Machine-learning estimates, not calculations

crystal  space group  case  theory  remark  result
monoclinic ZrO2  -  first-neighbour pair formed by Cd occupying one Zr site and an extra Li atom between lattice sites  surrogate HSE06  shallow levels aren't counted  location of ε(+1/-1) above the valence band edge 0.93 eV
alpha-GaN  -  substitutional S on the N sublattice paired with a Ta_Ga substitution  ML-estimated HSE06  shallow levels aren't counted  transition level above valence band (+2/+1) 2.12 eV
tetragonal SnO  -  B at a site normally held by Sn adjacent to La occupying one Sn site  surrogate HSE06  shallow levels aren't counted  +2/0 thermodynamic level (from VBM) 0.15 eV
bixbyite Sc2O3  -  nearest-neighbor pair of interstitial Fe and Sr in place of one Sc atom  ML-predicted HSE06  shallow levels aren't counted  +2/+1 level, VBM-referenced 1.86 eV
monoclinic HfO2  P21/c  complex of As at an O site and a Hf vacancy  ML-HSE06  shallow levels aren't counted  position of the -3/-5 level above the VBM 3.93 eV
4H-SiC  P63mc  Cl at a site normally held by Si directly beside a single Cl interstitial  ML-estimated HSE06  shallow levels aren't counted  +4/+3 level relative to the VBM 0.05 eV
bixbyite In2O3  -  complex of Al replacing an In atom and Ca substituting for In  surrogate HSE06  shallow levels aren't counted  thermodynamic charge transition level (+1/0) from the valence band 0.5 eV
periclase (MgO)  -  extra Li atom between lattice sites in the first coordination shell of a single Sc atom replacing Mg  ML-predicted HSE06  shallow levels aren't counted  +1/0 thermodynamic level (from VBM) 6.12 eV
zircon-type HfSiO4  -  single F atom replacing O with the Sr-on-Hf substitution as its nearest neighbour  estimated HSE06  shallow levels aren't counted  +2/+1 charge-state transition energy above the VBM 0.05 eV
A-La2O3  -  Be occupying one La site and one Ti atom in place of a host La atom side by side  ML-predicted HSE06  shallow levels aren't counted  (-2/-3) level measured from the valence band maximum 5.11 eV
ZnTe  F-43m  Si_Zn-V_Te pair  surrogate HSE06  shallow levels aren't counted  transition level above valence band (+2/0) 1.09 eV
rutile SnO2  -  interstitial C atom adjacent to one Ga atom in place of a host Sn atom  ML-estimated HSE06  shallow levels aren't counted  thermodynamic +3/+1 level above the valence band 2.3 eV
alpha-quartz SiO2  P3221  C_O-Li_i complex  ML-predicted HSE06  shallow levels aren't counted  +1/0 charge-state transition energy above the VBM 3.28 eV
corundum (Al2O3)  -  B_Al-Na_Al pair  ML-predicted HSE06  shallow levels aren't counted  +2/+1 charge-state transition energy above the VBM 0.37 eV
β-Si3N4  -  complex of substitutional Ge on the Si sublattice and a K atom at an interstitial site  surrogate HSE06  shallow levels aren't counted  transition level for -1/-3 relative to the VBM 5.77 eV
Si2N2O  Cmc21  nearest-neighbour pair of Ni occupying one Si site and C substituting for O  estimated HSE06  shallow levels aren't counted  ε(-2/-3) above the valence band maximum 4.58 eV
bromellite (BeO)  -  Sr on Be's site next to interstitial Fe  ML-estimated HSE06  shallow levels aren't counted  energy of the -2/-4 transition above the valence band top 9.45 eV
wurtzite ZnO  P63mc  Ag substituting for Zn next to a Mn_Zn substitution  surrogate HSE06  shallow levels aren't counted  +1/0 level, VBM-referenced 0.78 eV
zircon, ZrSiO4  -  Ba_Si-La_Zr pair  ML-estimated HSE06  shallow levels aren't counted  location of ε(+2/+1) above the valence band edge 0.1 eV
InGaZnO4  P2/m  Al on Ga's site next to Lu on Ga's site, an ordered alloy  estimated HSE06  shallow levels aren't counted  ε(+1/0) referenced to the valence band edge 0.12 eV
diamond (C)  -  Cu_C-Si_C complex  surrogate HSE06  shallow levels aren't counted  0/-1 thermodynamic level (from VBM) 1.61 eV
aluminium nitride (AlN)  -  complex of a native nitrogen interstitial and vanadium in an interstitial position  ML-DFT-HSE06  shallow levels aren't counted  transition level above valence band (+3/+2) 0.29 eV
cubic Y2O3  -  O monovacancy adjacent to P on the Y sublattice  surrogate HSE06  shallow levels aren't counted  thermodynamic charge transition level (-3/-4) from the valence band 5.6 eV
cubic BN  -  complex of Sn substituting for B and one Co atom in an interstitial position at nearest-neighbour separation  ML-estimated HSE06  shallow levels aren't counted  (+3/+2) level measured from the valence band maximum 1.03 eV